Compound; Space group; Case; Theory; Result
ordered MgTe0.8Se0.2; No. 156; -; ML-DD-RSH-CAM with spin-orbit coupling; predicted band-gap energy 3.2 eV
C8H24NiN2Se10Sn4; No. 82; -; ML-r2SCAN+rVV10; mh 6 mₑ
KSbSe2; No. 15; -; ML-r2SCAN+rVV10; B0 19 GPa
AgCd2InS4(1 1 0) surface; No. 31; -; ML-r2SCAN+rVV10; ionisation energy 6.1 eV
Ti2NbC; No. 166; neutral C-site vacancy, C-rich; ML-r2SCAN; formation enthalpy 2.6 eV
Ce3Co2P7O24; No. 44; neutral P-site vacancy, P-rich; ML-r2SCAN+U; formation enthalpy 8.5 eV
film of ZrRuSi on AlGaAs2 (001); -; -; ML-r2SCAN; interface energy per unit area 0.7 J m-2
MgPt5P; No. 123; -; ML-r2SCAN; mean linear CTE at room temperature 9 ppm/K